Surrogate-model predictions

Compound; Space group; Case; Theory; Result
CdTe; F-43m; Y on interstitial sites in charge state +3, zinc-blende; estimated HSE06; migration enthalpy 1.11 eV
α-Al2O3; -; N on interstitial sites [-1]; ML-r2SCAN; migration energy 1.75 eV
Ge; Fd-3m; Nb_Ge-V_Ge pair in the -1 charge state, diamond-cubic; surrogate r2SCAN; migration enthalpy 1.61 eV
TiO2; P42/mnm; Be_Ti-V_Ti pair in charge state -6, rutile; ML-estimated r2SCAN; migration energy 1.34 eV